Predictions of a model fitted to DFT for possibly hypothetical materials (not first-principles results):

CuPd (110)/B-ended HfB2 (0001) (aluminium diboride structure) was studied in ML-r²SCAN+rVV10, where its separation between the metal and substrate slabs equals 1.9 Å. Fe (110)/In2O3 (01−12) (corundum structure) was studied in ML-r²SCAN+rVV10, where its separation between the metal and substrate slabs equals 1.4 Å. Within ML-r²SCAN+rVV10, Zn(0001) on W-ended WC(0001) (tungsten carbide structure) is found to have a separation between the metal and substrate slabs of 2.2 Å. Na(110) on Al2O3(0001) (corundum structure) was studied in ML-r²SCAN+rVV10, where its separation between the metal and substrate slabs equals 1.6 Å. CuAu (101)/NbC (001) (rock salt structure) was studied in ML-r²SCAN+rVV10, where its separation between the metal and substrate slabs equals 2.3 Å. Within ML-r²SCAN+rVV10, Cr (110)/AlN (10−10) (wurtzite structure) is found to have a separation between the metal and substrate slabs of 2.1 Å. Within ML-r²SCAN+rVV10, Pt (111)/N-ended TaN (10−12) (tungsten carbide structure) is found to have a separation between the metal and substrate slabs of 1.7 Å. Cd(0001) on ZrO2(−111) (baddeleyite structure) was studied in ML-r²SCAN+rVV10, where its separation between the metal and substrate slabs equals 2.4 Å.